Machine-learning estimates, not calculations

When tetragonal Nb5Se4(110)/orthorhombic barium bromide (100) is calculated with ML-estimated r2SCAN+rVV10 (remark: this method failed a lab check: work of separation), the work of separation is 0.4 J/m².
We ran ML-estimated r2SCAN+rVV10 on CsCl-type PrCd(111)/hexagonal cobalt(0001) and found that its work of separation is 2.9 J/m².
When orthorhombic copper germanium telluride (101)/trigonal CaMg2Bi2(0001) is calculated with ML-estimated r2SCAN+rVV10 (remark: this method failed a lab check: work of separation), the work of separation is 0.8 J/m².
When fcc platinum(111)/hcp osmium(10-11) is calculated with ML-estimated r2SCAN+rVV10, the work of separation is 5.6 J/m².
When I4/mcm Hf2Si(211) on P63/mmc Co(0001) is calculated with ML-estimated r2SCAN+rVV10, the work of separation is 4.1 J/m².
We ran ML-estimated r2SCAN+rVV10 on I4/mmm WSi2(110) on P63mc ZnS(0001)A [4H polytype] (remark: this method failed a lab check: work of separation) and found that its work of separation is 1.4 J/m².
When orthorhombic Zr3AlN(001)/bcc lithium(100) is calculated with ML-estimated r2SCAN+rVV10, the work of separation is 1.8 J/m².
When titanium disilicide (010) (Fddd)/tetragonal titanium trialuminide (112) is calculated with ML-estimated r2SCAN+rVV10, the work of separation is 2.9 J/m².
We ran ML-estimated r2SCAN+rVV10 on Fm-3m TaC(100) on Fd-3m NdMg2(100) and found that its work of separation is 2.1 J/m².
We ran ML-estimated r2SCAN+rVV10 on Pm-3m LaSn3(110) on Pnma SrHfO3(001) (remark: this method failed a lab check: work of separation) and found that its work of separation is 1 J/m².
We ran ML-estimated r2SCAN+rVV10 on MAX-phase Zr2InN(10-10)/CsCl-type LiTl(110) and found that its work of separation is 1.3 J/m².
We ran ML-estimated r2SCAN+rVV10 on monoclinic niobium diarsenide (001)/hexagonal LiPd(10-10) and found that its work of separation is 2.8 J/m².
We ran ML-estimated r2SCAN+rVV10 on V(110) on ZrSiO4(101) (zircon structure) (remark: this method failed a lab check: a work of adhesion's change between two substrates) and found that its work of separation is 2 J/m².
We ran ML-estimated r2SCAN+rVV10 on bcc tungsten(100)/hexagonal tantalum disulfide (0001) and found that its work of separation is 2.9 J/m².
When cubic barium stannate (110)/perovskite gadolinium scandate (001) is calculated with ML-estimated r2SCAN+rVV10, the work of separation is 3.3 J/m².
We ran ML-estimated r2SCAN+rVV10 on Fm-3m Co2FeAl(110) on Pnnm RuAs2(010) (remark: this method failed a lab check: work of separation) and found that its work of separation is 3 J/m².
We ran ML-estimated r2SCAN+rVV10 on hexagonal palladium silicide (0001)/antifluorite sodium oxide (111) (remark: this method failed a lab check: work of separation) and found that its work of separation is 1.1 J/m².
We ran ML-estimated r2SCAN+rVV10 on hexagonal molybdenum monocarbide (10-10)/Mn5Si3-type Y5Si3(0001) and found that its work of separation is 3.2 J/m².
We ran ML-estimated r2SCAN+rVV10 on tetragonal tantalum phosphide (001)/monoclinic Ni3Sn4(100) and found that its work of separation is 4.3 J/m².
We ran ML-estimated r2SCAN+rVV10 on rhombohedral yttrium oxyfluoride (0001)/hexagonal zinc sulfide (0001)B and found that its work of separation is 0.4 J/m².
We ran ML-estimated r2SCAN+rVV10 on cubic barium fluoride (110)/tetragonal actinium oxychloride (001) and found that its work of separation is 0.6 J/m².
When cubic Ca3BiN(100)/half-Heusler VFeSb(110) is calculated with ML-estimated r2SCAN+rVV10, the work of separation is 1.6 J/m².
We ran ML-estimated r2SCAN+rVV10 on fcc lead(100)/rhombohedral sodium yttrium sulfide (10-14) (remark: this method failed a lab check: work of separation) and found that its work of separation is 0.5 J/m².
We ran ML-estimated r2SCAN+rVV10 on marcasite-type copper diselenide (101)/orthorhombic palladium monosilicide (101) and found that its work of separation is 1.2 J/m².
When hexagonal tantalum disilicide (0001)/hexagonal rhenium(0001) is calculated with ML-estimated r2SCAN+rVV10, the work of separation is 5.7 J/m².
When a film of copper(001) on diamond-structured carbon(001) is calculated with ML-estimated r2SCAN+rVV10 (remark: this method failed its lab check), the work of separation is 2.6 J/m².
We ran ML-estimated r2SCAN+rVV10 on Fm-3m VN(100) on Fm-3m YSb(100) and found that its work of separation is 1.1 J/m².
When P63/mmc Ta2AlC(0001) on P6/mmm AlB2(10-11) is calculated with ML-estimated r2SCAN+rVV10, the work of separation is 4.7 J/m².
We ran ML-estimated r2SCAN+rVV10 on Pnma TiSi(001) on P63/mmc CuS(0001) and found that its work of separation is 2.5 J/m².
We ran ML-estimated r2SCAN+rVV10 on P4/nmm AgLaOS(001) on Cmc21 Sr2Nb2O7(010) and found that its work of separation is 0.7 J/m².
When cubic Laves phase PrPt2(110)/orthorhombic antimony selenide (101) is calculated with ML-estimated r2SCAN+rVV10 (remark: this method failed a lab check: work of separation), the work of separation is 1.6 J/m².
When bcc sodium(111)/hexagonal ruthenium(0001) is calculated with ML-estimated r2SCAN+rVV10, the work of separation is 1.6 J/m².